Ir4Pd4Ge (I4/mmm, no. 139) was studied in ML-DFT (r2SCAN), where its bulk modulus B equals 252 GPa.

Ba3Sr9GaCo3Ge12 (Amm2, no. 38) was studied in ML-DFT (r2SCAN), where its bulk modulus B equals 42.5 GPa.